Estimates, from a fitted model

Columns: ML-estimated thermal conductivity κ [W/(m K)]; ML-estimated bulk modulus [GPa]
CuCsSe | 1.32 22.7
Ga₂ReSe₂O₁₀ | 1.93 38.8
AgSbPd<sub>2</sub> | 26.0 120
La<sub>2</sub>BCrO<sub>6</sub> | 3.25 159
CrRu<sub>2</sub>B [Fm-3m] | 21.0 292
AgPSe<sub>2</sub> | 0.76 38.3
HoSbPd | 2.68 98
NbCu<sub>3</sub>S<sub>3.74</sub>Se<sub>0.26</sub> | 3.31 43.9
Ag<sub>9</sub>TlSe<sub>5</sub> | 0.194 54
GeC | 536 198
La<sub>4</sub>LiTi<sub>2</sub>As<sub>3</sub>O<sub>18</sub> | 1.85 103
Pt<sub>0.66</sub>Ca<sub>0.34</sub>CoSb | 7.5 126
ordered Li<sub>0.5</sub>Na<sub>0.5</sub>PO<sub>3</sub> | 2.11 46.1
MgAs | 2.34 54
BeRb<sub>3</sub>F<sub>5</sub> [P4/ncc] | 1.10 26.4
PdC [P63mc] | 27.8 170
K<sub>2</sub>O<sub>6</sub>SZr [R3] | 2.75 72
C<sub>2</sub>O<sub>7</sub>Y<sub>2</sub> [C2/m] | 3.12 116
YbGe<sub>2</sub>Sb<sub>2</sub> | 11.5 56
ScLiGe<sub>3</sub>O<sub>8</sub> | 3.01 103
SrFPbBiSe<sub>3</sub> | 0.67 42.9
SrFPbLaS<sub>3</sub> | 1.02 54
S0.97Se0.03Zn | 12.1 76
V4SiBi4 | 1.77 56
Mn<sub>3</sub>Ge<sub>2</sub>H<sub>6</sub> | 5.8 47.1
Be<sub>0.5</sub>Hg<sub>0.5</sub>Te [F-43m] | 1.59 50.1
Rb<sub>9</sub>SbO<sub>6</sub> | 0.71 26.7
Ca<sub>0.91</sub>Be<sub>0.09</sub>S | 7.4 64
NiSbSO [P4/nmm] | 7.6 54
SrFSnBiS<sub>3</sub> | 0.73 39.0
Rb2PtI4Br2 | 0.52 14.6
Bi<sub>18</sub>Zn<sub>4</sub>Eu<sub>21</sub> | 1.11 39.0